At the ML-r2SCAN, quasi-harmonic to first order level, Sc8Nb18Ga4Bi3S26 in Pmc21 shows an average linear CTE at room temperature (r2SCAN) of 8.6 ppm/°C. At the ML-hybrid DFT (HSE06) level, Bi2O2(TiO3) in Cm shows an estimated band gap of 3.43 eV. At the ML-r2SCAN with hybrid band edges level, the a-In0.5P0.5O1.71N0.19/InAlAs2 heterojunction (remark: a learned potential made the glass; this method failed a lab check) shows a conduction band offset of In0.5P0.5O1.71N0.19 with respect to InAlAs2 of 0.53 eV. According to ML-DFT (r2SCAN), TiFeGeC in P-3m1 has a formation energy from the elements of -0.40 eV/atom. At the ML-DFT (r2SCAN) level, orthorhombic RaPtO3 in Pnma shows a modulus of rigidity of 27.3 GPa. According to ML-r2SCAN+rVV10, a stack of two Ni2Se monolayers (remark: this method failed a lab check) has a separation work of 0.465 J m⁻². According to ML-DFT (r2SCAN), the orthorhombic Mg2Pd2Al(100) surface in Immm has an electron work function of 3.90 eV. At the ML-r2SCAN+rVV10 level, trigonal Hf2Nb6Tl4Ni3O24 in P-31m shows a formation energy from the elements of -2.49 eV/atom. According to ML-r2SCAN+rVV10, Fr2KSb in Pmn21 has a hole effective mass of 1.75 m_0. At the ML-hybrid DFT (HSE06) level, trigonal sodium hexafluoroiridate(IV) in P-31m shows an estimated band gap of 2.16 eV. According to ML-HSE06 + spin-orbit coupling, the Cd0.8125Mg0.1875Se0.375Te0.625/Mg0.875Cd0.125Te heterojunction, (001) orientation, at the in-plane lattice constant of CdTe (remark: this method failed a lab check) has a valence band offset of Cd0.8125Mg0.1875Se0.375Te0.625 with respect to Cd0.125Mg0.875Te of 0.34 eV. At the ML-DFT (r2SCAN) level, a dilute Ti solute in Hf in P6/mmm shows an enthalpy of solution from the pure element of 0.21 eV.